Properties predicted by machine learning (not simulated directly):

formula  space group  system  theory  result
Sb$_{2}$As$_{3}$S$_{6}$ (0001) surface  P6$_{3}$/mcm  -  ML-RPBE  OH adsorption energy (RPBE) 0.6 eV
CaGeP$_{2}$ (110) surface  I$\bar{4}$2d  -  an ML model of the study of adsorption in HSE06+D4 (starting from r²SCAN+rVV10's structures)  CO adsorption energy (HSE06+D4) -0.6 eV
Ti$_{2}$TaGe$_{6}$ (011) surface  C222  -  an ML model of the study of adsorption in HSE06+D4 (starting from r²SCAN's structures)  H adsorption energy (HSE06+D4) -0.2 eV
Mg8CoAg2  Immm  (103) surface  ML-RPBE  CH$_{3}$ adsorption energy (RPBE) 0.6 eV
Mg$_{2}$Si$_{17}$ (10$\bar{1}$1) surface  R$\bar{3}$m  -  ML-RPBE  E$_{ads}$(H) from RPBE -0.6 eV
Zn$_{8}$Cu$_{5}$Ir$_{3}$OsPt (116) surface  I$\bar{4}$m2  -  an ML model of the study of adsorption in HSE06+D4 (starting from r²SCAN's structures)  H adsorption energy (HSE06+D4) -1.0 eV
Zr$_{2}$MnAlPd$_{7}$ (0001) surface  P6$_{3}$/mmc  -  ML-r²SCAN  energy of adsorption of CO (r²SCAN meta-GGA) -1.3 eV
HoUCu12SiSn  P4/nmm  (100) surface  an ML model of the study of adsorption in HSE06 (starting from r²SCAN's structures)  OH adsorption energy (HSE06) -1.7 eV
BaO  Fm-3m  (100) surface  ML-BEEF-vdW, on RPBE's structures  E$_{ads}$(S) from BEEF-vdW -0.1 eV
Sr$_{2}$SbN$_{3}$ (1$\bar{1}$0) surface  P1  -  an ML model of the study of adsorption in HSE06+D4 (starting from r²SCAN+rVV10's structures)  O adsorption energy (HSE06+D4) 0.4 eV
Pd$_{3}$Pt$_{3}$AlGe$_{2}$ (11$\bar{2}$1) surface  P$\bar{6}$  -  an ML model of the study of adsorption in HSE06+D4 (starting from r²SCAN's structures)  O adsorption energy (HSE06+D4) 0.5 eV
Ti$_{5}$Se$_{4}$ (110) surface  I4/m  -  ML-RPBE  E$_{ads}$(S) from RPBE -1.2 eV
YNiBi  Pnma  (101) surface  ML-RPBE  E$_{ads}$(O) from RPBE -1.8 eV
PbAlCrSe$_{4}$ (01$\bar{1}$2) surface  P3m1  -  ML-BEEF-vdW, on RPBE's structures  ΔE_OH* (BEEF-vdW) -0.4 eV
Lu$_{2}$Ni$_{20}$Te$_{4}$S$_{19}$ (110) surface  P1  -  an ML model of the study of adsorption in HSE06 (starting from r²SCAN's structures)  H$_{2}$O adsorption energy (HSE06) -0.7 eV
SrOs$_{2}$B$_{2}$ (100) surface  Fddd  -  an ML model of the study of adsorption in HSE06+D4 (starting from r²SCAN's structures)  H adsorption energy (HSE06+D4) -1.1 eV